Approximate values from a learned model (not simulated directly)

ML-r2SCAN+U run on Ca2La2ZnMnO8 (C2/m) finished: minimum phonon thermal conductivity = 1.38 W/(m K)
ML-r2SCAN run on Ca3RhSi3 (Cmcm) (remark: probably metallic, and in good metals electrons carry most of the heat) finished: minimum phonon thermal conductivity = 0.98 W/(m K)
ML-r2SCAN run on Zr2PdPt (Pmn21) (remark: probably metallic, and in good metals electrons carry most of the heat) finished: minimum phonon thermal conductivity = 0.674 W/(m K)
ML-r2SCAN run on La6Ga4Sn2Te3 (R-3m) (remark: probably metallic, and in good metals electrons carry most of the heat) finished: minimum phonon thermal conductivity = 0.502 W/(m K)
ML-r2SCAN+U run on Ba8Fe7GaSi4O28 (P1) finished: minimum phonon thermal conductivity = 0.95 W/(m K)
ML-r2SCAN run on Pr5Cr4GaGe6C (Pm) (remark: probably metallic, and in good metals electrons carry most of the heat) finished: minimum phonon thermal conductivity = 0.790 W/(m K)
ML-r2SCAN run on Cu4GeAs3 (Imm2) (remark: probably metallic, and in good metals electrons carry most of the heat) finished: minimum phonon thermal conductivity = 0.737 W/(m K)
ML-r2SCAN+rVV10 run on Sr2Al2Bi (Cmmm) (remark: probably metallic, and in good metals electrons carry most of the heat) finished: minimum phonon thermal conductivity = 0.472 W/(m K)
ML-r2SCAN run on Na2ZnAlF7 (Imma) finished: minimum phonon thermal conductivity = 1.37 W/(m K)
ML-r2SCAN+rVV10 run on Y4BiSbTe2 (P2/m) (remark: probably metallic, and in good metals electrons carry most of the heat) finished: minimum phonon thermal conductivity = 0.514 W/(m K)
ML-r2SCAN run on RbTi4O3N2 (R-3m) (remark: probably metallic, and in good metals electrons carry most of the heat) finished: minimum phonon thermal conductivity = 1.89 W/(m K)
ML-r2SCAN run on Cu2Ag (Fd-3m) (remark: probably metallic, and in good metals electrons carry most of the heat) finished: minimum phonon thermal conductivity = 0.91 W/(m K)
ML-r2SCAN+rVV10 run on BiS2F (Pm) finished: minimum phonon thermal conductivity = 0.467 W/(m K)
ML-r2SCAN run on Cs7Cu6F19 (P21/c) finished: minimum phonon thermal conductivity = 0.562 W/(m K)
ML-r2SCAN run on Sr4ScNi4Ag2Sn11 (Pm) (remark: probably metallic, and in good metals electrons carry most of the heat) finished: minimum phonon thermal conductivity = 0.541 W/(m K)
ML-r2SCAN run on Ba2Li4CuGe3 (P-3m1) (remark: probably metallic, and in good metals electrons carry most of the heat) finished: minimum phonon thermal conductivity = 0.601 W/(m K)
ML-r2SCAN run on ordered YNi2Ge1.5Si0.5 (P-4m2) (remark: probably metallic, and in good metals electrons carry most of the heat) finished: minimum phonon thermal conductivity = 1.02 W/(m K)
ML-r2SCAN run on UVN2 (Pnma) (remark: probably metallic, and in good metals electrons carry most of the heat) finished: minimum phonon thermal conductivity = 1.43 W/(m K)
ML-r2SCAN run on SrB2C2 (I4/mcm) finished: minimum phonon thermal conductivity = 2.04 W/(m K)
ML-r2SCAN run on TiTaMn6 (P4/mmm) (remark: probably metallic, and in good metals electrons carry most of the heat) finished: minimum phonon thermal conductivity = 1.02 W/(m K)
ML-r2SCAN run on KBi(NH3) (Cm) finished: minimum phonon thermal conductivity = 0.407 W/(m K)
ML-r2SCAN+rVV10 run on InSb3O6(PO4)2 (P1) finished: minimum phonon thermal conductivity = 1.32 W/(m K)
ML-r2SCAN run on K3Na2LiTeO6 (Cc) finished: minimum phonon thermal conductivity = 1.05 W/(m K)
ML-r2SCAN run on AgPt3 (Pm-3m) (remark: probably metallic, and in good metals electrons carry most of the heat) finished: minimum phonon thermal conductivity = 0.701 W/(m K)